Estimates, from a fitted model

# ML-estimated fundamental band gap [electron volts]; ML-estimated characteristic Debye temperature [K]; ML-estimated linear thermal expansion coefficient [ppm/°C]; ML-estimated volume per atom [Å³]
Mn$_{0.11}$TePb$_{0.89}$: 0.41, 165, 18.7, 32.4
KBaF₃: 10.0, 281, 24.6, 20.4
BaSeClO$_2$: 4.2, 221, 23.5, 20.7
Tm2HgS4: 2.0, 209, 7.2, 24.1
Bi3V0.7As0.3O7: 2.6, 261, 11.7, 15.01
Sc0.85TbGa0.15O3: 5.5, 512, 8.7, 12.27
Ti$_{0.7}$Nb$_{1.3}$N$_{3.03}$O$_{0.12}$: 1.3, 620, 7.5, 11.00
GaSb$_{0.37}$As$_{0.63}$: 0.8, 308, 6.3, 24.7
Sr$_{0.06}$Te$_{0.45}$Pb$_{0.94}$S$_{0.2}$O$_{0.35}$: 0.76, 160, 19.5, 27.1
Nb$_2$FeI$_{12}$: 1.3, 112, 28.4, 37.7
Ba$_2$ZnIn$_2$O$_6$: 3.1, 325, 12.0, 15.21
SrZnSeO: 3.1, 286, 12.2, 20.7
GaSe$_{0.19}$Te$_{0.81}$ [R3m]: 1.5, 192, 11.8, 28.5
PrTm$_6$MnAsO$_{10}$: 2.5, 362, 9.2, 14.59
La$_4$Ge$_{0.9}$Sn$_{0.1}$Sb$_2$Se$_{10}$ [Pbcm]: 1.3, 220, 13.1, 26.6
Hg$_3$Bi$_2$(SeCl$_4$)$_2$: 3.1, 134, 27.9, 27.3